Surrogate-model predictions for possibly hypothetical materials (not simulated directly):

When a BeNb electrode on ZrO₂ is calculated with ML-r²SCAN (remark: a learned potential made the glass; this method failed a lab check), the effective work function is 3.85 eV.
When crystalline NbC on amorphous ZrO2 is calculated with ML-r²SCAN (remark: a learned potential made the glass; this method failed a lab check), the effective work function is 4.02 eV.
We ran ML-r²SCAN on crystalline NbRe on amorphous SiO2 (remark: a learned potential made the glass; this method failed a lab check) and found that its effective work function is 4.11 eV.
When a Sr₃Ru electrode on Al₂O₃ is calculated with ML-r²SCAN (remark: a learned potential made the glass; this method failed a lab check), the effective work function is 3.25 eV.
When a Nb₃Co electrode on ZrO₂ is calculated with ML-r²SCAN (remark: a learned potential made the glass; this method failed a lab check), the effective work function is 3.92 eV.
When a crystalline Bi₃W electrode on HfO₂ is calculated with ML-r²SCAN (remark: a learned potential made the glass; this method failed a lab check), the effective work function is 4.31 eV.
We ran ML-r²SCAN on crystalline HfFeN2 on amorphous ZrO2 with 7 O/nm² between them (remark: a learned potential made the glass; this method failed a lab check) and found that its effective work function is 4.58 eV.
When crystalline Mo3HfN4 on amorphous Al2O3 is calculated with ML-r²SCAN (remark: a learned potential made the glass; this method failed a lab check), the effective work function is 3.45 eV.
We ran ML-r²SCAN on a Hf₃Ru electrode on ZrO₂, interfacial oxygen 2 nm⁻² (remark: a learned potential made the glass; this method failed a lab check) and found that its effective work function is 3.62 eV.
When a Pd₃W electrode on SiO₂ is calculated with ML-r²SCAN (remark: a learned potential made the glass; this method failed a lab check), the effective work function is 4.47 eV.
We ran ML-r²SCAN on a crystalline Ru₃Al electrode on Al₂O₃ (remark: a learned potential made the glass; this method failed a lab check) and found that its effective work function is 4.68 eV.
When a crystalline Pt₃Rh electrode on HfO₂, interfacial oxygen 2 nm⁻² is calculated with ML-r²SCAN (remark: a learned potential made the glass; this method failed a lab check), the effective work function is 5.66 eV.
We ran ML-r²SCAN on a Re₃Tl electrode on ZrO₂ (remark: a learned potential made the glass; this method failed a lab check) and found that its effective work function is 4.27 eV.
We ran ML-r²SCAN on a BaNb electrode on SiO₂ (remark: a learned potential made the glass; this method failed a lab check) and found that its effective work function is 2.80 eV.
We ran ML-r²SCAN on a crystalline MoAlN₂ electrode on HfSiO₄, interfacial oxygen 2 nm⁻² (remark: a learned potential made the glass; this method failed a lab check) and found that its effective work function is 4.49 eV.
We ran ML-r²SCAN on a crystalline W₃HfC₄ electrode on HfO₂ (remark: a learned potential made the glass; this method failed a lab check) and found that its effective work function is 4.04 eV.